Machine-learning estimates, not calculations

Zn2PN3(100)/Ba2PbO4(110) interface | ML-estimated r2SCAN+rVV10 | work of separation 1.19 J/m²
Pnma PtGe(101) on Pnma Pd3B(001) | ML-estimated r2SCAN+rVV10 | work of separation 2.64 J/m²
Fm-3m Co2MnSn(100) on P4/mmm PdHg(101) | ML-estimated r2SCAN+rVV10 | work of separation 3.14 J/m²
Pnma BaSi2O5(100) on Pm-3m RbHgF3(100) | ML-estimated r2SCAN+rVV10 | work of separation 1.13 J/m²
Cu(100)/AgI(110) interface | ML-estimated r2SCAN+rVV10 (remark: this method failed a lab check: work of separation) | work of separation 1.14 J/m²
TbHg(110)/ScPtSb(110) interface | ML-estimated r2SCAN+rVV10 (remark: this method failed a lab check: work of separation) | work of separation 2.07 J/m²
Pd7Se4(110)/AlGaN2(010) [wurtzite (10-10)] interface | ML-estimated r2SCAN+rVV10 (remark: this method failed a lab check: work of separation) | work of separation 1.67 J/m²
CdF2(111)/K2MgH4(001) interface | ML-estimated r2SCAN+rVV10 | work of separation 0.5 J/m²
B13C2(0001)/YPt2(111) interface | ML-estimated r2SCAN+rVV10 | work of separation 5.08 J/m²
Nb3Au(110)/Na(110) interface | ML-estimated r2SCAN+rVV10 | work of separation 1.4 J/m²
Co(0001) on LaAlO3(11−20) (rhombohedral perovskite structure) | ML-estimated r2SCAN+rVV10 (remark: this method failed a lab check: a work of adhesion's change between two substrates) | work of separation 1.36 J/m²
Im-3m Cs(111) on Fddd TiGe2(001) | ML-estimated r2SCAN+rVV10 | work of separation 0.88 J/m²
Tb(0001)/Ti3B4(001) interface | ML-estimated r2SCAN+rVV10 | work of separation 2.77 J/m²
Pnma PdSi(011) on Pmc21 InGaN2(110) [wurtzite (10-10)] | ML-estimated r2SCAN+rVV10 (remark: this method failed a lab check: work of separation) | work of separation 3 J/m²
TmTl(100)/HoHg(110) interface | ML-estimated r2SCAN+rVV10 | work of separation 2.18 J/m²
YTaO4(001)/trigonal GeO2(10-10) interface | ML-estimated r2SCAN+rVV10 | work of separation 2.72 J/m²